formula & theory & remark & unrelaxed work of separation [J/m²] \\
\hline
largely disordered Zr3Cu on amorphous ZrO2 & ML-r2SCAN & a learned potential made the glass & 4.30 \\
crystalline RuTa electrode on a-ZrO2, with 7 interfacial O atoms per nm² & ML-r2SCAN & a learned potential made the glass & 3.01 \\
Ba3Sr on amorphous Al2O3 & ML-r2SCAN & a learned potential made the glass & 2.49 \\
crystalline Nb3Al on amorphous SiO2 & ML-r2SCAN & a learned potential made the glass & 1.95 \\